# Estimates from a network trained on simulations for materials that may not exist

SrPd3Si (space group Imma) | ML-DFT (r2SCAN) | smallest intraband plasma frequency: 3.49 eV